Calculated results with some random noise added

formula, space group, case, functional, remark, result
m-hafnium oxide, -, Hf-site Ta paired with O-site C, approximate hybrid DFT (HSE06), the host may rearrange around C_O–Ta_Hf(+5); C_O–Ta_Hf(+5) may not be converged, (5+/4+) CTL below the CBM 3.93 eV
monoclinic zirconia, -, Zr-site Ca paired with Zr-site Ca, approximate hybrid DFT (HSE06), -, "complex binding energy (Ca_{Zr}²⁻ + Ca_{Zr}²⁻ → (Ca_{Zr}-Ca_{Zr})⁴⁻, isolated defects minus complex) -1.18 eV"
3C-SiC, F-43m, Al on Si's site next to a vacancy of Si, approximate hybrid DFT (HSE06), Al_Si–v_Si(0) can rearrange into a lower defect; Al_Si–v_Si(-1) can rearrange into a lower defect; Al_Si–v_Si can rearrange into a lower defect, (0/-) CTL below the CBM 2.23 eV
ordered Hf₀.₅Zr₀.₅O₂, #7, "Hf-site Y paired with Hf-site Sr, atomically ordered alloy", approximate hybrid DFT (HSE06), the host may rearrange around Sr_Hf–Y_Hf(+1), (+/0) CTL above the VBM 0.48 eV
wurtzite AlN, P63mc, Hf on Al's site next to Si on Al's site, approximate hybrid DFT (HSE06), -, "complex binding energy (Hf_{Al}⁻ + Si_{Al}⁺ → (Hf_{Al}-Si_{Al})⁰, isolated defects minus complex) 0.71 eV"
orthorhombic disilicon dinitride oxide, #36, "Bᵢ migration, 1- charge state", approximate DFT (r2SCAN), -, (0 0 1) in-plane migration barrier 2.78 eV
h-boron nitride, #194, H interstitial paired with a vacancy on the B sublattice, approximate hybrid DFT (HSE06), v_B can rearrange into a lower defect, "complex binding energy (V_{B}⁻ + Hᵢ⁻ → (V_{B}-Hᵢ)²⁻, isolated defects minus complex) 4.43 eV"
wurtzite gallium nitride, #186, Ga-site Sn paired with Ga-site Be, approximate hybrid DFT (HSE06), -, "complex binding energy (Fermi level at the conduction band minimum, isolated defects minus complex) 0.53 eV"